Estimates, from a fitted model

compound | ML-estimated Hill shear modulus [GPa]
Te5Ni6 (Immm) | 32
Ce1.9Zr0.1O3 (Im-3m) | 52
ZrNi2Sn2 (P4_2/mnm) | 51
Na4MgP2 | 15
H3AlCN | 13
SnCd2SiAs4 | 29
Ga2SiO5 | 77
ZrWFe | 70